# Machine-learning estimates for materials that may not exist (not calculations)

Calculations on RuAl(110) deposited on C-terminated antiperovskite-structured Ti₃AlC(001) with ML-r2SCAN+rVV10 (remark: this method failed a lab check) yield an interfacial work of separation of 4.06 J m⁻².
With ML-r2SCAN+rVV10, we obtain for Sn(100) deposited on C40-structured TaSi₂(112̄1) (remark: this method failed a lab check) an interfacial work of separation of 1.79 J m⁻².
Calculations on Nb(110) on LaPO4(010) (monazite structure) with ML-r2SCAN+rVV10 (remark: this method failed a lab check) yield an interfacial work of separation of 0.93 J m⁻².
Calculations on Pt(001) deposited on TaN-terminated ε-Fe2N-structured Ta₂N(112̄1) with ML-r2SCAN+rVV10 (remark: this method failed a lab check) yield an interfacial work of separation of 5.19 J m⁻².